Machine-learning estimates, not calculations

alpha-Al2O3 [R-3c], Sc occupying one Al site next to the Be-on-Al substitution
functional: ML-predicted HSE06
remark: shallow levels aren't counted
+2/+1 level, VBM-referenced: 0.32 eV